README: all listed values are machine-learned estimates of what the stated method would give and should not be cited as calculations or measurements. Some random noise has been added.

The table lists the ML-estimated hybrid DFT (HSE06) pair binding energy (energy released on pairing) for neutral defects for a pair made of a silicon monovacancy and an interstitial vanadium atom in zinc-blende Si$_{0.5}$Ge$_{0.5}$ (an ordered alloy) as 3.01 eV.
For the Al$_\text{Si}$–Zn$_\text{Si}$ complex in Si-I, the ML-estimated hybrid DFT (HSE06) binding energy (positive if they attract) (between neutral defects) is 0.41 eV.
Within ML-estimated hybrid DFT (HSE06), the E_bind for neutral pair from neutral constituents (positive means attraction) for the Co_Si-Au_Si associate in Si-I comes to 0.29 eV.
The predicted binding energy (positive if they attract) (between neutral defects) for interstitial Ag next to interstitial Na in diamond cubic Si (Fd-3m), using ML-estimated hybrid DFT (HSE06), is about 0.8 eV.
Density functional theory with ML-estimated hybrid DFT (HSE06) puts the complex binding energy (positive if bound) for neutral pair from neutral constituents for the F_Si–Y_Ge complex in zinc blende Si0.5Ge0.5 (compositionally ordered alloy) at about 4.0 eV.
The predicted capture energy (drop in energy on adding one neutral interstitial to the neutral cluster) for interstitial zinc added to the InV cluster in diamond cubic Si (#227), using ML-estimated hybrid DFT (HSE06), is 3.8 eV.
Using ML-estimated hybrid DFT (HSE06), we find that the binding energy (positive if they attract) (between neutral defects) for a carbon interstitial next to a vanadium interstitial in Si is 1.6 eV.
Property: Eb (energy released on pairing) for neutral defects; system: the Cd_Ge-Au_i associate in zinc-blende SiGe (atomically ordered alloy); ML-estimated hybrid DFT (HSE06) value: 1.85 eV.
For Fe<sub>Si</sub>-Y<sub>Si</sub> in zinc-blende SiGe (F-43m, chemically ordered alloy), the E<sub>bind</sub> (neutral defects, > 0 is attractive) at the ML-estimated hybrid DFT (HSE06) level of theory is about 0.8 eV.
For the PAs2V cluster in diamond-cubic Ge (Fd-3m), ML-estimated hybrid DFT (HSE06) gives the total complex binding energy (summed formation energies of the neutral constituents minus that of the neutral cluster) as about 4.39 eV.
Turning to the Te3V cluster in diamond cubic Si after capturing interstitial zinc (remark: all defects neutral), the ML-estimated hybrid DFT (HSE06) incremental interstitial binding energy amounts to 2.41 eV.
Using ML-estimated hybrid DFT (HSE06), we find that the Eb (neutral pair from neutral constituents, > 0 is attractive) for the (B_Ge–Pd_Ge) defect complex in zincblende SiGe (ordered alloy) is 0.33 eV.
Within ML-estimated hybrid DFT (HSE06), the binding energy Eb for neutral defects (isolated defects minus complex) for Hf on Ge's site next to In on Ge's site in zinc-blende SiGe (F-43m, an ordered alloy) comes to 0.30 eV.
Turning to one boron atom in an interstitial position attached to a complex of one vacancy and three Ga on adjoining lattice sites in diamond cubic Si (Fd-3m) (remark: all defects neutral), the ML-estimated hybrid DFT (HSE06) stepwise interstitial binding energy amounts to 4.5 eV.
Note that the ML-estimated hybrid DFT (HSE06) pairing energy (positive means attraction) for neutral pair from neutral constituents for a pair made of a substitutional Ba atom and a substitutional W atom (Ba(Ge)–W(Ge)) in diamond-cubic Ge (#227) is about 2.11 eV.
Our ML-estimated hybrid DFT (HSE06) estimate of the pairing energy (neutral defects, energy released on pairing) for the O_Ge–Pt_i complex in α-Ge is about 2.1 eV.
